Surrogate-model predictions

According to ML-r2SCAN+rVV10, gallium(100) with a rhodium(100) overlayer has a work of separation of 4.43 J/m².